Estimates, from a fitted model

# ML-estimated Young modulus [GPa]; ML-estimated melting point [kelvin]; ML-estimated bulk modulus [GPa]; ML-estimated highest phonon frequency [cm⁻¹]; ML-estimated average atomic volume [Å^3]
ZrTa₂: 91, 2400, 140, 210, 20.0
Er₀.₁₉Ca₄.₈₁Ge₄: 75, 1500, 50, 250, 25.9
Be₂GeTe₃: 60, 1100, 38, 500, 24.2
Nd0.51Ho2.49TaO7: 210, 2500, 150, 850, 13.32
orthorhombic Tb₂ScSi₂ (Immm, no. 71): 146, 2100, 80, 330, 22.2
cubic Hf₄NbC₄N (Fm-3m, no. 225): 462, 3600, 260, 720, 12.11
SrMn4Ge2: 110, 1400, 71, 280, 17.79
Mn₀.₁Cr₀.₉N₀.₉₇: 400, 2000, 260, 630, 8.83
La₃Y₇: 47.7, 1400, 36, 140, 34.2
Gd2Ru2W2O13: 142, 1700, 130, 860, 12.64
Al₀.₁₄S₀.₁₄Si₂.₆₈₈Ti₅.₀₃₂: 232, 2200, 140, 450, 15.50
La₀.₀₃₇₂Pr₀.₈₉₂₈O: 151, 2400, 120, 390, 16.86
NbVC: 275, 2600, 230, 670, 12.40
O2PbC: 45.6, 930, 33, 1500, 15.23
NNi: 239, 1400, 200, 560, 8.90
ZnCr₂GeSe₄S₂: 65, 1300, 49, 400, 21.4
Rh₄Sb₁₀.₃Sn₁.₇: 136, 1200, 100, 230, 23.8
hexagonal Sm₁₅Ga₄₄Ni₅₁.₉₅Pd₀.₀₅ (P-6m2, no. 187): 141, 1400, 120, 270, 15.09
triclinic ordered TiSn₀.₁₂₅Si₀.₈₇₅ (P-1, no. 2): 234, 2000, 140, 460, 15.40
Ti₀.₂Nb₀.₈C: 499, 3500, 290, 660, 10.87
Ti2V8O9N: 243, 2200, 190, 650, 10.04
AlBr₈: 9.6, 290, 6.9, 470, 34.6
Yb₃C₅: 112, 1900, 100, 1300, 13.82
RhGe₃: 147, 1100, 120, 260, 16.79